The ML-estimated band gap of YbErW₂O₉ equals 4.3 electron volts.